ML-DFT (r2SCAN) predicts that the amorphous SiO₂/HfO₂ interface modified by an oxide layer of 75 at.% Ac and 25 at.% Ga on a cation basis (remark: a learned potential made the glass; this method failed a lab check; the HfO2 is largely crystalline) has a ΔVth of -0.498 V.
ML-DFT (r2SCAN) predicts that the amorphous SiO₂/HfO₂ interface modified by an oxide layer of 50 at.% Tm and 50 at.% W on a cation basis (remark: a learned potential made the glass; this method failed a lab check; the HfO2 is largely crystalline) has a ΔVth of -0.120 V.
ML-DFT (r2SCAN) predicts that amorphous SiO2/HfO2 with an oxide layer of 50% Ac and 50% Ge (remark: a learned potential made the glass; this method failed a lab check; the HfO2 is largely crystalline) has a ΔVth of -0.412 V.
ML-DFT (r2SCAN) predicts that the amorphous SiO₂/HfO₂ interface modified by an oxide layer of 50 at.% Lu and 50 at.% Sn on a cation basis (remark: a learned potential made the glass; this method failed a lab check; the HfO2 is largely crystalline) has a ΔVth of -0.131 V.
ML-DFT (r2SCAN) gives amorphous SiO2/HfO2 with an oxide layer of 50% Nb and 50% Po, at 10.9×10¹⁴ cations/cm² (remark: a learned potential made the glass; this method failed a lab check; the HfO2 is largely crystalline) a ΔVth of -0.784 V.
ML-DFT (r2SCAN) gives the amorphous SiO₂/HfO₂ interface modified by an oxide layer of 50 at.% Ce and 50 at.% Ca on a cation basis (remark: a learned potential made the glass; this method failed a lab check; the HfO2 is largely crystalline) a ΔVth of -0.633 V.
ML-DFT (r2SCAN) gives the amorphous SiO₂/HfO₂ interface modified by an oxide layer of 75 at.% Ce and 25 at.% Ti on a cation basis (remark: a learned potential made the glass; this method failed a lab check; the HfO2 is largely crystalline) a ΔVth of -0.449 V.
ML-DFT (r2SCAN) predicts that the amorphous SiO₂/HfO₂ interface modified by an oxide layer of 75 at.% Ga and 25 at.% Hg on a cation basis (remark: a learned potential made the glass; this method failed a lab check; the HfO2 is largely crystalline) has a ΔVth of -0.292 V.